Estimates, from a fitted model

Columns: ML-estimated lattice thermal conductivity [W/(m K)]; ML-estimated melting point [K]
ErPdSb: 4.98 1776
BiSnTe3: 0.58 821
Ti3Al4P4: 15.0 1878
YbBe2Rh2: 8.0 1563
orthorhombic CeScGe2 [Immm]: 5.5 1846
Na2ZnSi2S6: 1.43 990
EuFe2Ge2: 4.95 1434
Cs2As2.96P0.04: 0.466 851